Rough figures, taken from calculations and perturbed at random

crystal, space group, system, method, result
β-Ga2O3, -, O vacancy immediately neighbouring Ca at a site normally held by Ga, approximate HSE06, binding energy (positive if they attract) (Ca_Ga(+1) + v_O(+2) → Ca_Ga–v_O(+3)) 0.3 eV
zinc-blende InP, -, Be on In's site next to interstitial H, approximate HSE06, binding energy when E_F lies at mid-gap 0.95 eV
monoclinic ZrO2, P21/c, single O vacancy with a single Ge atom replacing Zr as its nearest neighbour, approximate HSE06, fixed-charge binding energy for Ge_Zr(-2) + v_O(+2) → Ge_Zr–v_O(0) 2.26 eV
rhombohedral LaAlO3, -, Hf substituting for Al and F on the O sublattice side by side, approximate HSE06, binding energy of the pair in charge state +2 -0.76 eV